Machine-learning estimates, not calculations

Within estimated HSE06, one Sr atom in place of a host Si atom adjacent to Ge on the Si sublattice in low quartz (SiO2) (remark: shallow levels aren't counted) is found to have a (0/-1) level measured from the valence band maximum of 2.6 eV.
Within ML-estimated HSE06, Ge on Si's site next to Sr on Zr's site in zircon, ZrSiO4 (remark: shallow levels aren't counted) is found to have a ε(-1/-2) − E_V of 1.11 eV.
Within estimated HSE06, the nearest-neighbour pair of a single Mg atom replacing Si and the Cd-on-C substitution in 4H-SiC (remark: shallow levels aren't counted) is found to have a transition level above valence band (-1/-2) of 2.04 eV.
Within ML-HSE06, interstitial H with the B-on-C substitution as its nearest neighbour in diamond (remark: shallow levels aren't counted) is found to have a 0/-1 level relative to the VBM of 3.82 eV.
Within ML-predicted HSE06, substitutional C on the N sublattice paired with Ge on the B site in c-BN (remark: shallow levels aren't counted) is found to have a position of the +1/0 level above the VBM of 0.33 eV.
Within estimated HSE06, a single Te atom replacing O immediately neighbouring the Cl_i defect in monoclinic ZrO2 (remark: shallow levels aren't counted) is found to have a E(+7/+5) − E_VBM of 0.46 eV.
Within estimated HSE06, Zn on Y's site next to interstitial O in cubic Y2O3 (space group Ia-3) (remark: shallow levels aren't counted) is found to have an energy of the +1/0 transition above the valence band top of 1.18 eV.
The first-neighbour pair formed by the Fe-on-Ga substitution and La on the In sublattice in InGaZnO4 (space group P2/m) (an ordered alloy) was studied in ML-estimated HSE06 (remark: shallow levels aren't counted), where its +1/0 ionization level above the VBM equals 0.44 eV.
The 1NN complex of an extra Cr atom between lattice sites with interstitial Cu in c-Si was studied in estimated HSE06 (remark: shallow levels aren't counted), where its ε(+1/0) above the valence band maximum equals 1.07 eV.
A complex of Be in place of one Ga atom and I substituting for O in β-Ga2O3 was studied in ML-predicted HSE06 (remark: shallow levels aren't counted), where its +1/0 charge-state transition energy above the VBM equals 1.27 eV.
The nearest-neighbour configuration of Si occupying one Hf site and the F interstitial in HfZrO4 (space group Pc) (an ordered alloy) was studied in surrogate HSE06 (remark: shallow levels aren't counted), where its thermodynamic charge transition level (+1/0) from the valence band equals 0.86 eV.
Within ML-HSE06, an iron atom occupying a molybdenum site next to a titanium atom occupying a molybdenum site in bulk 2H-MoS2 (remark: shallow levels aren't counted) is found to have a ε(0/-1) above the valence band maximum of 0.19 eV.